# Learned estimates of DFT results for real and hypothetical materials (not calculations)

the Ti₂N (111)/Ir (001) interface was studied in ML-r2SCAN+rVV10 (remark: this method failed a lab check), where its work of adhesion (at most twice the metal's surface energy) equals 4.9 J/m².

the Si₂N₂O (010)/Fe (110) interface was studied in ML-r2SCAN+rVV10 (remark: this method failed a lab check), where its work of adhesion (at most twice the metal's surface energy) equals 2.7 J/m².

Within ML-r2SCAN+rVV10, the YPO₄ (100)/Al (001) interface (remark: this method failed a lab check) is found to have a work of adhesion (at most twice the metal's surface energy) of 0.6 J/m².

the CaTiO₃ (001)/Cu (001) interface was studied in ML-r2SCAN+rVV10 (remark: this method failed a lab check), where its work of adhesion (at most twice the metal's surface energy) equals 1.1 J/m².

Cu3Au(111) on BaWO4(001) (scheelite structure) was studied in ML-r2SCAN+rVV10 (remark: this method failed a lab check), where its work of adhesion (at most twice the metal's surface energy) equals 0.5 J/m².

the N-ended ε-TaN-type TaN (112̄1)/W (110) interface was studied in ML-r2SCAN+rVV10 (remark: this method failed a lab check), where its work of adhesion (at most twice the metal's surface energy) equals 4.1 J/m².

Within ML-r2SCAN+rVV10, the Pd₂Si (0001)/TiN (001) interface (remark: this method failed a lab check) is found to have a work of adhesion (at most twice the metal's surface energy) of 1.8 J/m².

Within ML-r2SCAN+rVV10, the tetragonal zirconia-type ZrO₂ (001)/TiN (001) interface (remark: this method failed a lab check) is found to have a work of adhesion (at most twice the metal's surface energy) of 1.2 J/m².

the rutile-type GeO₂ (100)/CuZn (110) interface was studied in ML-r2SCAN+rVV10 (remark: this method failed a lab check), where its work of adhesion (at most twice the metal's surface energy) equals 0.7 J/m².

Within ML-r2SCAN+rVV10, Pt(111) on Mo-ended Mo3Si(001) (A15 structure) (remark: this method failed a lab check) is found to have a work of adhesion (at most twice the metal's surface energy) of 4.2 J/m².

Within ML-r2SCAN+rVV10, the polar orthorhombic hafnia-type HfO₂ (100)/Ce (001) interface (remark: this method failed a lab check) is found to have a work of adhesion (at most twice the metal's surface energy) of 2.0 J/m².

the MoB (112)/Pd (111) interface was studied in ML-r2SCAN+rVV10 (remark: this method failed a lab check), where its work of adhesion (at most twice the metal's surface energy) equals 3.7 J/m².

Within ML-r2SCAN+rVV10, the BaF₂ (111)/Pt (001) interface (remark: this method failed a lab check) is found to have a work of adhesion (at most twice the metal's surface energy) of 0.6 J/m².

the NbSi₂ (0001)/Rh (001) interface was studied in ML-r2SCAN+rVV10 (remark: this method failed a lab check), where its work of adhesion (at most twice the metal's surface energy) equals 6 J/m².

the LaOBr (001)/Fe (110) interface was studied in ML-r2SCAN+rVV10 (remark: this method failed a lab check), where its work of adhesion (at most twice the metal's surface energy) equals 0.6 J/m².

Within ML-r2SCAN+rVV10, the Ni₂Si (101)/Pt (001) interface (remark: this method failed a lab check) is found to have a work of adhesion (at most twice the metal's surface energy) of 4.4 J/m².